These calculated values have been blurred a little, so none is exact

wurtzite gallium(III) nitride, Sc-for-Ga substitution complexed with a C-for-Ga substitution by approximate HSE06 → E_bind (C_{Ga}⁺ + Sc_{Ga}⁰ + e⁻ ⇌ (C_{Ga}–Sc_{Ga})⁰, positive if bound) 0.74 eV
carbon in Fd-3m, #227, H interstitial defect complexed with a Mg substitutional by approximate HSE06 (remark: at or just beyond a band edge in HSE06) → ε(2+/+) − Ev 0.63 eV
θ-Al2O3 in C2/m, N on O's site next to a vacancy of Al by approximate HSE06 (remark: N_O–v_Al(-3) may not be converged; N_O–v_Al(-4) may not be converged; N_O–v_Al can rearrange into a lower defect) → ε(3-/4-) − Ev 4.04 eV
monoclinic HfO2 in P21/c, vacancy of Hf next to a vacancy of O by approximate HSE06 (remark: v_Hf(-4) may not be converged) → E_bind (EF at midgap, positive if bound) 3.02 eV
tetragonal SrTiO3 in I4/mcm, Al on Ti's site next to Mg on Ti's site by approximate HSE06 (remark: sensitive to the host's soft mode; the perfect host can distort, which the reference lacks; the host may rearrange around Mg_Ti(0)) → E_bind (Al_{Ti}⁻ + Mg_{Ti}⁰ ⇌ (Al_{Ti}–Mg_{Ti})⁻, positive if bound) -0.19 eV
4H-carborundum, vacancy on the Si sublattice complexed with an Al-for-Si substitution by approximate HSE06 (remark: Al_Si–v_Si(0) can rearrange into a lower defect; Al_Si–v_Si can rearrange into a lower defect; v_Si can rearrange into a lower defect) → E_bind (Al_{Si}⁰ + V_{Si}⁰ ⇌ (Al_{Si}–V_{Si})⁰, positive if bound) 0.41 eV
cubic Y2O3 in Ia-3, F on O's site next to interstitial H by approximate HSE06 → E_bind (F_{O}⁻ + Hᵢ⁻ ⇌ (F_{O}–Hᵢ)²⁻, positive if bound) -0.4 eV
diamond-cubic germanium in Fd-3m, #227, F interstitial defect complexed with an Al substitutional by approximate HSE06 → E_bind (Al_{Ge}⁻ + Fᵢ⁺ ⇌ (Al_{Ge}–Fᵢ)⁰, positive if bound) 1.28 eV
magnesia in Fm-3m, #225, Sc-for-Mg substitution complexed with a Li-for-Mg substitution by approximate HSE06 → E_bind (Li_{Mg}⁰ + Sc_{Mg}⁺ ⇌ (Li_{Mg}–Sc_{Mg})⁺, positive if bound) 0.34 eV
ordered zinc-blende Si₀.₅Ge₀.₅ in F-43m, #216, Alᵢ diffusion, +1 charge state by approximate r2SCAN (remark: At the highest saddle the closed shell isn't the lowest electronic state; If the spin changes on the way, to 2 unpaired electrons, the barrier in r2SCAN could be as low as 1.22 eV) → 3D migration barrier 1.27 eV
wurtzite zinc(II) oxide, vacancy on the Zn sublattice complexed with a Na-for-Zn substitution by approximate HSE06 (remark: a level of Na_Zn may be missing) → E_bind (Na_{Zn}⁻ + V_{Zn}⁻ ⇌ (Na_{Zn}–V_{Zn})²⁻, positive if bound) -0.24 eV
zinc-blende GaAs in F-43m, Ga on As's site next to O on As's site by approximate HSE06 → E_bind (Ga_{As}⁰ + O_{As}⁺ ⇌ (Ga_{As}–O_{As})⁺, positive if bound) 0.55 eV
tetragonal germanium oxide, vacancy on the Ge sublattice complexed with a Si-for-Ge substitution by approximate HSE06 (remark: Si_Ge–v_Ge(-4) may not be converged; Si_Ge–v_Ge can rearrange into a lower defect; v_Ge(-4) may not be converged; v_Ge can rearrange into a lower defect) → E_bind (Si_{Ge}⁰ + V_{Ge}⁴⁻ ⇌ (Si_{Ge}–V_{Ge})⁴⁻, positive if bound) 0.18 eV
zinc-blende cadmium(II) telluride in F-43m, #216, H interstitial defect complexed with a P-for-Te substitution by approximate HSE06 → E_bind (P_{Te}⁻ + Hᵢ⁺ ⇌ (P_{Te}–Hᵢ)⁰, positive if bound) 1.31 eV
wurtzite aluminium nitride in P6₃mc, #186, vacancy on the Al sublattice complexed with a Sc-for-Al substitution by approximate HSE06 (remark: Sc_Al–v_Al can rearrange into a lower defect; v_Al can rearrange into a lower defect) → E_bind (EF at the VBM, positive if bound) 0.05 eV
cubic zinc(II) selenide, N-for-Se substitution complexed with a Li-for-Zn substitution by approximate HSE06 → E_bind (Li_{Zn}⁻ + N_{Se}⁻ ⇌ (Li_{Zn}–N_{Se})²⁻, positive if bound) -0.82 eV
ordered Hf₀.₅Zr₀.₅O₂ in Pc, #7, Mg-for-Hf substitution complexed with a F-for-O substitution, ordered alloy structure by approximate HSE06 (remark: the host may rearrange around F_O–Mg_Hf(+1); the host may rearrange around Mg_Hf(+1); a lower state of Mg_Hf(+1) may be missing) → E_bind (Fermi level at the host's own trapped hole's level, positive if bound) 0.61 eV
ZrO2 in P42/nmc, Al migration by the vacancy mechanism, tetragonal, on Zr's site, paired with a vacancy of Zr, charge -5 by approximate r2SCAN (remark: The guest and the vacancy have formal charges of one sign, so they may repel, and be kept together only by the definition; With this defect the whole of the smaller supercell can distort from the tetragonal structure, and fall in r2SCAN by 0.8 eV; The lowest form's or the saddle's largest moves, in the smaller cell and then in HSE06, add up to over 0.8 Å, so HSE06's value is less sure) → migration energy (Em) parallel to [0 0 1] 2.11 eV
diamond cubic Si in Fd-3m, interstitial N next to interstitial N by approximate HSE06 → E_bind (neutral defects, positive if bound) 3.88 eV
cubic zinc telluride, N-for-Te substitution complexed with a N-for-Te substitution by approximate HSE06 (remark: the host may rearrange around N_Te–N_Te(+2)) → ε(2+/2-) − Ev 0.63 eV
alpha-quartz SiO2 in P3221, Ga on Si's site next to interstitial Li by approximate HSE06 (remark: Ga_Si–Li_i(-2) can rearrange into a lower defect; the host may rearrange around Ga_Si–Li_i(-2); some electrons of Ga_Si–Li_i(-2) may be the host's own; Ga_Si–Li_i can rearrange into a lower defect) → Ec − ε(0/2-) 1.02 eV
boron arsenide in F-43m, cubic, B-vacancy-assisted migration of B-site Zn, zinc-blende, q=-4 by approximate HSE06 (remark: The guest and the vacancy have formal charges of one sign, so they may repel, and be kept together only by the definition; In r2SCAN a form with the empty site further from the guest, or the host further rearranged, lies up to 0.2 eV below the lowest compact form; The r2SCAN search in 216 sites also met a path whose top is at only about 3.1 eV) → 3D migration barrier 4.11 eV
A-lanthanum(III) oxide, N-for-O substitution by approximate HSE06 (remark: the host may rearrange around N_O(+5); N_O(+5) may not be converged; N_O(+4) may not be converged) → ε(5+/4+) − Ev 1.34 eV
rhombohedral lanthanum aluminum oxide in R-3c, #167, vacancy on the La sublattice by approximate HSE06 → ε(2+/+) − Ev 0.31 eV
calcium difluoride in Fm-3m, #225, H interstitial defect complexed with a La-for-Ca substitution by approximate HSE06 (remark: La_Ca–H_i(+2) is lower with its parts further apart) → ε(2+/0) − Ev 4.95 eV
MoS2 in P63/mmc, C migration by the interstitial mechanism, bulk 2H, charge 0 by approximate r2SCAN → E_mig within the (0 0 1) plane 2.23 eV
hcp ruthenium metal in P6₃/mmc, #194, Hᵢ diffusion by approximate r2SCAN → migration energy (Em) parallel to [0 0 1] 0.58 eV
anatase titania in I4₁/amd, #141, N-for-O substitution complexed with an Al-for-Ti substitution by approximate HSE06 (remark: Al_Ti–N_O(+6) may not be converged; the host may rearrange around N_O(+7); N_O(+7) may not be converged) → E_bind (Al_{Ti}⁻ + N_{O}⁷⁺ ⇌ (Al_{Ti}–N_{O})⁶⁺, positive if bound) 1.54 eV